Surrogate-model predictions

ML-r²SCAN+rVV10 predicts that body-centered cubic W(100)/Co$_2$Si(100) has an ideal work of separation of 6.5 J/m^2.
ML-r²SCAN+rVV10 predicts that Au(111)/LiNbO$_2$(0001) (remark: this method failed a lab check: work of separation) has an ideal work of separation of 1.1 J/m^2.
ML-r²SCAN+rVV10 gives Pd$_2$Si(11-21)/ZrGe(010) an ideal work of separation of 2.6 J/m^2.
ML-r²SCAN+rVV10 predicts that Ba$_2$NF(10-14)/LaCuOS(102) has an ideal work of separation of 1 J/m^2.
ML-r²SCAN+rVV10 predicts that Cu$_2$ZnGeTe$_4$(001)/PbF$_4$(001) has an ideal work of separation of 1.8 J/m^2.
ML-r²SCAN+rVV10 gives KAgO(110)/Te$_2$O$_5$(001) an ideal work of separation of 0.4 J/m^2.
ML-r²SCAN+rVV10 gives Ti$_3$SiC$_2$(0001)/Pt$_2$Ge$_3$(100) an ideal work of separation of 4.1 J/m^2.
ML-r²SCAN+rVV10 gives SrPd$_2$(111)/SiS$_2$(100) (remark: this method failed a lab check: work of separation) an ideal work of separation of 0.8 J/m^2.
ML-r²SCAN+rVV10 predicts that Mo$_3$Ge(100)/ThS$_2$(011) (remark: this method failed a lab check: work of separation) has an ideal work of separation of 2 J/m^2.
ML-r²SCAN+rVV10 predicts that F-43m ZnS(110) on F-43m LiAlGe(110) has an ideal work of separation of 0.7 J/m^2.
ML-r²SCAN+rVV10 gives TaRu(101)/TaNi$_3$(100) an ideal work of separation of 5.1 J/m^2.
ML-r²SCAN+rVV10 gives CdSnP$_2$(110)/MgI$_2$(0001) an ideal work of separation of 0.2 J/m^2.
ML-r²SCAN+rVV10 gives ZnO(10-10)/RbErO$_2$(0001) an ideal work of separation of 0.4 J/m^2.
ML-r²SCAN+rVV10 gives Zr$_3$AlN(010)/LaBi(100) an ideal work of separation of 2 J/m^2.
ML-r²SCAN+rVV10 gives NiSi(001)/Ac(110) an ideal work of separation of 2.6 J/m^2.
ML-r²SCAN+rVV10 gives AuSn(10-10)/VTc(111) an ideal work of separation of 3.1 J/m^2.
ML-r²SCAN+rVV10 gives MgB$_9$N(10-11)/ZnO(10-10) an ideal work of separation of 2.5 J/m^2.
ML-r²SCAN+rVV10 gives Fm-3m Pt(110) on Fm-3m Ba2MgWO6(100) (remark: this method failed a lab check: work of separation) an ideal work of separation of 1.8 J/m^2.
ML-r²SCAN+rVV10 predicts that VIr$_3$(110)/Ru(10-11) has an ideal work of separation of 5.6 J/m^2.
ML-r²SCAN+rVV10 gives FeNi$_3$(100)/cubic C(100) (remark: this method failed a lab check: work of separation) an ideal work of separation of 7 J/m^2.
ML-r²SCAN+rVV10 gives TiSe$_2$(0001)/Ca$_2$Pt$_3$O$_8$(0001) (remark: this method failed a lab check: work of separation) an ideal work of separation of 0.6 J/m^2.
ML-r²SCAN+rVV10 gives Pm-3m Fe4N(110) on F-43m GaP(110) (remark: this method failed a lab check: work of separation) an ideal work of separation of 2.6 J/m^2.
ML-r²SCAN+rVV10 gives P6/mmm YCu5(0001) on P63/mmc CrSb(0001) an ideal work of separation of 2.2 J/m^2.
ML-r²SCAN+rVV10 gives LuMg(100)/RuSe$_2$(100) (remark: this method failed a lab check: work of separation) an ideal work of separation of 3.4 J/m^2.
ML-r²SCAN+rVV10 predicts that Cu(100)/K$_2$Se$_3$(010) (remark: this method failed a lab check: work of separation) has an ideal work of separation of 1.9 J/m^2.
ML-r²SCAN+rVV10 gives ZrTe$_2$(0001)/CoSi(111) an ideal work of separation of 1.3 J/m^2.
ML-r²SCAN+rVV10 predicts that Al(110)/Si(111) (remark: this method failed a lab check: work of separation) has an ideal work of separation of 2.2 J/m^2.
ML-r²SCAN+rVV10 gives the interface between AgMg(110) and NbN(001) (remark: this method has passed no lab check, and failed one on pairs that react) an ideal work of separation of 1.4 J/m^2.
ML-r²SCAN+rVV10 predicts that TiSi$_2$(001) [Fddd]/Mg$_2$NF(100) (remark: this method failed a lab check: work of separation) has an ideal work of separation of 1.5 J/m^2.
ML-r²SCAN+rVV10 gives ErMg(100)/Rh(111) an ideal work of separation of 4.4 J/m^2.
ML-r²SCAN+rVV10 predicts that BeTe(100)/Si$_3$Ge(110) [diamond structure (100)] has an ideal work of separation of 2.5 J/m^2.
ML-r²SCAN+rVV10 gives the interface between Re(0001) and baddeleyite-structured ZrO$_2$(111) (remark: this method failed a lab check: a work of adhesion's change between two substrates) an ideal work of separation of 1.6 J/m^2.